Estimated by a model fitted to DFT

Within ML-HSE06, interstitial Hf atoms [+4] in ZrSiO4 (zircon-type) is found to have a rate-limiting migration barrier of 1.18 eV.
Within surrogate HSE06, interstitial Ga atoms in charge state 0 in wurtzite BeO is found to have a migration barrier of 1.06 eV.
Within surrogate HSE06, Mo migration by the vacancy mechanism in Sc2O3 (Ia-3) (bixbyite, on Sc's site, paired with a vacancy of Sc, charge 0) is found to have an energy barrier for diffusion (excluding formation) of 3.46 eV.
Within ML-HSE06, the +2 state of the Ti_Si–V_Si complex in 4H-SiC is found to have an activation energy for migration of 6.11 eV.
Interstitial N diffusion in MgO (Fm-3m) (rock-salt, charge +3) was studied in ML-predicted HSE06, where its rate-limiting migration barrier equals 1.44 eV.
Within estimated r2SCAN, the He interstitial in CoSi2 (Fm-3m) (fluorite-type) is found to have a migration barrier of 0.36 eV.
Ge interstitial [+2] in CaF2 (Fm-3m) (fluorite-type) was studied in surrogate HSE06, where its migration barrier equals 1.84 eV.
Vacancy-mediated Br diffusion in TiC (Fm-3m) (rock-salt, on Ti's site, paired with a vacancy of Ti) was studied in ML-r2SCAN, where its long-range migration barrier equals 4.92 eV.
Within surrogate r2SCAN, diffusing Sb interstitials carrying total charge +3 in Al2O3 (θ-phase) is found to have a migration enthalpy of 1.41 eV.
Pd on interstitial sites in charge state +3 in In2O3 (Ia-3) (bixbyite) was studied in surrogate r2SCAN, where its energy barrier for diffusion (excluding formation) equals 1.37 eV.
S_i in the +2 charge state in ZnTe (zinc-blende) was studied in ML-estimated r2SCAN, where its activation energy for migration equals 0.67 eV.
Se_i in the +2 charge state in polar orthorhombic HfO2 was studied in surrogate HSE06, where its migration enthalpy equals 1.56 eV.
Cobalt migration by the interstitial mechanism in GeO2 (P3121) (α-quartz, charge 0) was studied in ML-predicted r2SCAN, where its migration enthalpy equals 0.38 eV.
Within ML-r2SCAN, substitutional Sn on the Pt sublattice diffusing with a Pt vacancy in fcc Pt is found to have a hopping barrier for long-range diffusion of 1.31 eV.
Hf in interstitial configuration [+2] in ZnS (F-43m) (zinc-blende) was studied in estimated r2SCAN, where its energy barrier for diffusion (excluding formation) equals 1.41 eV.
Within surrogate HSE06, the Ba_B–V_B complex in the 0 charge state in BAs (F-43m) (zinc-blende) is found to have an activation energy for migration of 3.9 eV.
Ti in interstitial configuration with charge +3 in YOF (rhombohedral) was studied in ML-HSE06, where its rate-limiting migration barrier equals 1.66 eV.
Nb_int in charge state +5 in SrTiO3 (tetragonal) was studied in ML-HSE06, where its migration barrier equals 3.17 eV.
The -1 state of F atom at an interstitial site in TiO2 (rutile) was studied in estimated HSE06, where its long-range migration barrier equals 0.57 eV.
Ti migration by the interstitial mechanism in ZnO (P63mc) (wurtzite, charge +4) was studied in surrogate r2SCAN, where its rate-limiting migration barrier equals 1.55 eV.
Within surrogate r2SCAN, Zr_Al with a neighbouring V_Al, q = -2 in AlAs (F-43m) (zinc-blende) is found to have a hopping barrier for long-range diffusion of 1.97 eV.
Within ML-r2SCAN, manganese migration by the interstitial mechanism in LaAlO3 (R-3c) (rhombohedral, charge +1) is found to have a migration barrier of 1.3 eV.
Within ML-predicted HSE06, Te in interstitial configuration carrying total charge -2 in WSe2 (P63/mmc) (bulk 2H) is found to have a hopping barrier for long-range diffusion of 1.51 eV.
Within ML-estimated r2SCAN, interstitial silver diffusion in Cu2O (Pn-3m) (cuprite, charge +1) is found to have a diffusion barrier of 0.29 eV.